{"formula": "crystalline MoWC₂ on amorphous ZrO₂, interfacial oxygen 4.5 nm⁻²", "xc": "ML-r2SCAN", "remark": "a learned potential made the glass; this method failed a lab check", "effective work function [eV]": 4.28}
{"formula": "largely disordered Tl₃Mg on amorphous ZrO₂, interfacial oxygen 2 nm⁻²", "xc": "ML-r2SCAN", "remark": "a learned potential made the glass; this method failed a lab check", "effective work function [eV]": 4.11}
{"formula": "V3Ba on amorphous ZrO2 with 2 O/nm² between them", "xc": "ML-r2SCAN", "remark": "a learned potential made the glass; this method failed a lab check", "effective work function [eV]": 3.51}
{"formula": "Sr₃Co on amorphous ZrO₂, interfacial oxygen 2 nm⁻²", "xc": "ML-r2SCAN", "remark": "a learned potential made the glass; this method failed a lab check", "effective work function [eV]": 3.49}
{"formula": "TcNb on amorphous HfO2", "xc": "ML-r2SCAN", "remark": "a learned potential made the glass; this method failed a lab check", "effective work function [eV]": 3.85}
{"formula": "crystalline Cd₃ZrIr₄ on amorphous HfSiO₄", "xc": "ML-r2SCAN", "remark": "a learned potential made the glass; this method failed a lab check", "effective work function [eV]": 4.44}
{"formula": "IrZr on amorphous Al₂O₃, interfacial oxygen 7 nm⁻²", "xc": "ML-r2SCAN", "remark": "a learned potential made the glass; this method failed a lab check", "effective work function [eV]": 4.18}
{"formula": "HfSc on amorphous ZrO₂", "xc": "ML-r2SCAN", "remark": "a learned potential made the glass; this method failed a lab check", "effective work function [eV]": 3.63}
{"formula": "largely disordered Al₃Pt on amorphous ZrO₂", "xc": "ML-r2SCAN", "remark": "a learned potential made the glass; this method failed a lab check", "effective work function [eV]": 3.60}
{"formula": "Cu₃Tl on amorphous ZrO₂", "xc": "ML-r2SCAN", "remark": "a learned potential made the glass; this method failed a lab check", "effective work function [eV]": 4.08}
{"formula": "CdPb on amorphous ZrO2", "xc": "ML-r2SCAN", "remark": "a learned potential made the glass; this method failed a lab check", "effective work function [eV]": 4.00}
{"formula": "PtTa on amorphous HfO₂, interfacial oxygen 4.5 nm⁻²", "xc": "ML-r2SCAN", "remark": "a learned potential made the glass; this method failed a lab check", "effective work function [eV]": 4.48}